## interface of Al0.3125In0.6875P with In0.4375Al0.375Ga0.1875As, (001) orientation, at the in-plane lattice constant of InP
ML-HSE06 + SOC results
remark: this method failed a lab check
valence-band edge of the first layer above that of the second layer: -0.31 eV

## interface of In0.125Ga0.875As0.1875Sb0.8125 with In0.375Al0.625As0.75Sb0.25, (001) orientation, at the in-plane lattice constant of InAs0.875P0.125
ML-HSE06 + SOC results
remark: this method failed a lab check
valence-band edge of the first layer above that of the second layer: 0.54 eV

## interface of AlSb with In0.8125Al0.1875As0.25P0.75, (001) orientation, at the in-plane lattice constant of AlAs0.5625Sb0.4375
ML-HSE06 + SOC results
remark: this method failed a lab check
valence-band edge of the first layer above that of the second layer: 0.85 eV

## interface of Al0.0625In0.9375As with Al0.25Ga0.75As0.25P0.75, (001) orientation, at the in-plane lattice constant of InP
ML-HSE06 + SOC results
remark: this method failed a lab check
valence-band edge of the first layer above that of the second layer: 0.21 eV

## interface of CdTe0.75Se0.25 with Mg0.4375Hg0.5625Te, (110) orientation, at the in-plane lattice constant of CdTe
ML-HSE06 + SOC results
remark: this method failed a lab check
valence-band edge of the first layer above that of the second layer: -0.08 eV

## interface of Ga0.5625In0.4375As with GaSb, (001) orientation, at the in-plane lattice constant of InP0.8125Sb0.1875
ML-HSE06 + SOC results
remark: this method failed a lab check
valence-band edge of the first layer above that of the second layer: -0.56 eV

## interface of In0.375Ga0.625As0.8125P0.1875 with In0.5Al0.4375Ga0.0625As, (001) orientation, at the in-plane lattice constant of In0.75Ga0.25P
ML-HSE06 + SOC results
remark: this method failed a lab check
valence-band edge of the first layer above that of the second layer: 0.12 eV

## GaAs0.5625Sb0.4375/In0.1875Al0.1875Ga0.625P on GaAs(001)
ML-HSE06 + SOC results
remark: this method failed a lab check
valence-band edge of the first layer above that of the second layer: 1.07 eV

## interface of GaSb0.9375As0.0625 with Ga0.75In0.25Sb, (001) orientation, at the in-plane lattice constant of GaAs
ML-HSE06 + SOC results
remark: this method failed a lab check
valence-band edge of the first layer above that of the second layer: -0.15 eV

## In0.9375Ga0.0625As/In0.1875Ga0.8125As0.75P0.25 on GaAs0.625Sb0.375(110)
ML-HSE06 + SOC results
remark: this method failed a lab check
valence-band edge of the first layer above that of the second layer: 0.25 eV

## interface of Mg0.3125Hg0.6875Se with In0.25Ga0.75As0.5625Sb0.4375, (001) orientation, at the in-plane lattice constant of GaSb
ML-HSE06 + SOC results
remark: this method failed a lab check
valence-band edge of the first layer above that of the second layer: -0.87 eV

## interface of InP with Ga0.0625In0.9375As, (110) orientation, at the in-plane lattice constant of InP
ML-HSE06 + SOC results
remark: this method failed a lab check
valence-band edge of the first layer above that of the second layer: -0.62 eV

## interface of In0.5Al0.125Ga0.375As0.6875P0.3125 with AlP, (001) orientation, at the in-plane lattice constant of GaP
ML-HSE06 + SOC results
remark: this method failed a lab check
valence-band edge of the first layer above that of the second layer: 1.23 eV

## interface of Ga0.5625In0.4375Sb with AlSb0.9375As0.0625, (110) orientation, at the in-plane lattice constant of InP
ML-HSE06 + SOC results
remark: this method failed a lab check
valence-band edge of the first layer above that of the second layer: 0.66 eV

## interface of AlP0.5625As0.4375 with GaAs, (001) orientation, at the in-plane lattice constant of GaP
ML-HSE06 + SOC results
remark: this method failed a lab check
valence-band edge of the first layer above that of the second layer: -0.96 eV

## interface of Ga0.1875In0.8125As with Zn0.9375Hg0.0625Te, (001) orientation, at the in-plane lattice constant of InAs
ML-HSE06 + SOC results
remark: this method failed a lab check
valence-band edge of the first layer above that of the second layer: 0.08 eV

## interface of MgTe0.1875S0.8125 with MgS, (110) orientation, at the in-plane lattice constant of Ge
ML-HSE06 + SOC results
remark: this method failed a lab check
valence-band edge of the first layer above that of the second layer: 1.24 eV

## interface of AlAs with GaP0.9375As0.0625, (110) orientation, at the in-plane lattice constant of In0.6875Al0.3125P
ML-HSE06 + SOC results
remark: this method failed a lab check
valence-band edge of the first layer above that of the second layer: -0.30 eV

## interface of GaAs with GaSb0.25As0.75, (110) orientation, at the in-plane lattice constant of GaSb
ML-HSE06 + SOC results
remark: this method failed a lab check
valence-band edge of the first layer above that of the second layer: -0.11 eV

## interface of Al0.125Ga0.875As0.4375Sb0.5625 with MgTe0.1875S0.8125, (001) orientation, at the in-plane lattice constant of InP
ML-HSE06 + SOC results
remark: this method failed a lab check
valence-band edge of the first layer above that of the second layer: 1.89 eV

## interface of In0.3125Al0.25Ga0.4375As with In0.125Ga0.875As0.25P0.75, (001) orientation, at the in-plane lattice constant of InP
ML-HSE06 + SOC results
remark: this method failed a lab check
valence-band edge of the first layer above that of the second layer: -0.06 eV

## In0.5625Ga0.4375As0.1875P0.75Sb0.0625/In0.5Ga0.5As on Al0.6875Ga0.3125As(110)
ML-HSE06 + SOC results
remark: this method failed a lab check
valence-band edge of the first layer above that of the second layer: -0.28 eV

## interface of Zn0.75Mg0.25O with Ga0.5625Al0.4375N, (0001) orientation, at the in-plane lattice constant of In0.3125Al0.6875N
ML-HSE06 + SOC results
remark: this method failed a lab check
valence-band edge of the first layer above that of the second layer: 0.06 eV

## interface of In0.875Ga0.125As0.4375P0.5625 with Ga0.5In0.5As, (001) orientation, at the in-plane lattice constant of Al0.75Ga0.25As
ML-HSE06 + SOC results
remark: this method failed a lab check
valence-band edge of the first layer above that of the second layer: -0.20 eV